| crystal | symmetry | method | lateral contraction ratio ν |
|---|---|---|---|
| Zn3Pd2Ca | P6/mmm | ML-r2SCAN meta-GGA | 0.321 |
| Pt3Er7 | P6_3mc | ML-r2SCAN meta-GGA | 0.366 |
| CoFeNp4Rb2S8 | C2 | ML-r2SCAN meta-GGA | 0.259 |
| Th6La3Ba2 | P-62m | ML-r2SCAN meta-GGA | 0.260 |